# Neural-network predictions for materials that may not exist (not calculations)

ML-r2SCAN run on Ge₄LaPd (space group Cmmm, no. 65) finished: ΔEf = -0.48 eV atom⁻¹
ML-r2SCAN run on amorphous Zr55B35P10 (remark: a learned potential made the glass; the modulus is about 15% above a fully relaxed glass's) finished: modulus of elasticity in tension = 151 GPa
ML-r2SCAN run on Sn (space group I4₁/amd, no. 141), dilute V impurity finished: impurity solution energy relative to its pure element = 0.86 eV
ML-r2SCAN run on GeP₂Zn(110) slab (space group I-42d, no. 122), from the bulk band edges finished: valence band maximum below the vacuum level = 5.42 eV
ML-r2SCAN+U run on CrCuO₄Ti (space group P2₁, no. 4) finished: modulus of rigidity (G) = 54 GPa
ML-r2SCAN run on Cs₂InS₄Tl (space group P2/m, no. 10) finished: hole effective mass = 1.21 m_0
an ML model of the study of adsorption in HSE06 (starting from r2SCAN's structures) run on Au₃Cu₅O(001) slab (space group P4/nmm, no. 129) finished: HSE06 adsorption energy of CO = -0.62 eV
ML-r2SCAN run on Al3Fe on amorphous SiO2 (remark: a learned potential made the glass; this method failed a lab check) finished: gate electrode EWF = 3.95 eV
ML-r2SCAN with HSE06 band edges run on Sc₅Pb₃/gallium nitride (0001) stack (remark: this method failed a lab check) finished: n-type barrier height = 0.70 eV
ML-r2SCAN run on Ir (space group Fm-3m, no. 225), dilute Cu impurity finished: impurity solution energy relative to its pure element = 0.48 eV
ML-r2SCAN with HSE06's shift run on a-Nb₀.₃₁Ta₀.₂₅Hf₀.₂₅Si₀.₁₉O₂.₂₈ (remark: a learned potential made the glass; this method failed a lab check) finished: estimated optical band gap (Tauc) = 4.49 eV
ML-r2SCAN run on MgSiN2 (space group P41212) finished: ΔEf = -1.30 eV atom⁻¹
ML-r2SCAN with HSE06 band edges run on TlGa2AlAs4 (space group I-4), Ti on Ga's site, in the growth that favours it most (remark: further charges may be stable) finished: defect formation energy at mid-gap = 1.45 eV
ML-r2SCAN with HSE06 band edges run on ZrGe2 on Ge(111) (remark: this method failed a lab check) finished: n-type barrier height = 0.53 eV
ML-r2SCAN run on Au₂InLa₄Pt (space group R-3m, no. 166) finished: bulk modulus K = 68 GPa
ML-r2SCAN+rVV10 run on a-In₀.₀₇La₀.₀₆As₀.₄₅Te₀.₄₂ (remark: a learned potential made the glass) finished: modulus of elasticity in tension = 24.0 GPa
ML-r2SCAN with HSE06's shift run on a-Zr₀.₃₂Hf₀.₃Zn₀.₂₂Al₀.₁₆O₁.₇ (remark: a learned potential made the glass; this method failed a lab check) finished: estimated optical band gap (Tauc) = 5.17 eV
ML-r2SCAN run on CuHg₂Na₂Y₂ (space group I4/mmm, no. 139) (remark: without LO-TO splitting) finished: highest optical phonon frequency at Γ = 183 cm-1
ML-r2SCAN run on C₆H₆N₄O₈ (space group P-1, no. 2) finished: ion-clamped dielectric constant (r²SCAN) = 2.75
ML-r2SCAN+rVV10 run on AlBr₃Cl₃NS₂ (space group P2₁/m, no. 11) finished: hole effective mass = 4.7 m_0
ML-r2SCAN+rVV10 with HSE06 band edges run on BeCd₂MgTe₄ (space group I-42m, no. 121), V(Te), at the chemical potential limit most favorable to the defect (remark: further charges may be stable) finished: defect formation energy at mid-gap = 1.93 eV
ML-r2SCAN run on ErGeNi₄(010) slab (space group Cmmm, no. 65) finished: vacuum work function = 3.74 eV
ML-r2SCAN+rVV10 run on BeCdGe₂P₄ (space group I-4, no. 82) finished: bulk modulus K = 83 GPa
ML-r2SCAN run on CoGe₂LaNiRhSi₅ (space group C2/m, no. 12) finished: bulk modulus K = 136 GPa